Predictions of a model fitted to DFT (not simulated directly):

When trigonal CePdTe2 (cerium palladium telluride) (No. 150) is calculated with ML-r2SCAN, the plasma frequency is 0.74 eV.

When tetragonal Rh-Au-Al compound Rh3Au2Al4 (No. 139) is calculated with ML-r2SCAN, the plasma frequency is 5.21 eV.

When orthorhombic Eu-Ga compound EuGa (No. 62) is calculated with ML-r2SCAN, the plasma frequency is 2.24 eV.

We ran ML-r2SCAN on orthorhombic La-Ni-Au compound LaNiAu (No. 44) and found that its plasma frequency is 3.47 eV.

When monoclinic Y6BiAs3P2 (No. 12) is calculated with ML-r2SCAN+rVV10, the plasma frequency is 1.90 eV.

When orthorhombic Sr-Rh-Pt compound Sr2RhPt (No. 38) is calculated with ML-r2SCAN, the plasma frequency is 3.04 eV.

We ran ML-r2SCAN on hexagonal Pa-Pt-Al compound Pa2PtAl3 (No. 194) and found that its plasma frequency is 2.63 eV.

We ran ML-r2SCAN on hexagonal Y6Sb2Pd6Au7 (No. 189) and found that its plasma frequency is 3.06 eV.